These calculated values have been blurred a little, so none is exact

| Crystal | Symmetry | System | Theory | Remark | Result |
|---|---|---|---|---|---|
| 4H-SiC | P6₃mc, no. 186 | sulfur–carbon defect pair (S(C)–C(Si)) | approximate DFT-HSE06 | C_Si–S_C can rearrange into a lower defect | binding energy (positive if they attract) (between neutral defects) 2.49 eV |
| orthorhombic HfO₂ | Pca2₁, no. 29 | scandium–magnesium defect pair (Sc(Hf)–Mg(Hf)) | approximate DFT-HSE06 | - | binding energy (positive if they attract) (Mg_Hf(-2) + Sc_Hf(-1) → Mg_Hf–Sc_Hf(-3)) -0.27 eV |
| sapphire (Al₂O₃) | - | oxygen–gallium defect pair (Oᵢ–Ga(Al)) | approximate DFT-HSE06 | - | binding energy (positive if they attract) (Ga_Al(0) + O_i(+1) → Ga_Al–O_i(+1)) 0.05 eV |
| monoclinic HfZrO₄ | Pc, no. 7 | nitrogen–gallium defect pair (N(O)–Ga(Hf)), chemically ordered alloy | approximate DFT-HSE06 | Ga_Hf–N_O(-4) can rearrange into a lower defect; some electrons of Ga_Hf–N_O(-4) may be the host's own; the host may rearrange around Ga_Hf–N_O(-4); some electrons of Ga_Hf(-3) may be the host's own; the host may rearrange around Ga_Hf(-3) | binding energy (positive if they attract) (Ga_Hf(-3) + N_O(-1) → Ga_Hf–N_O(-4)) -0.51 eV |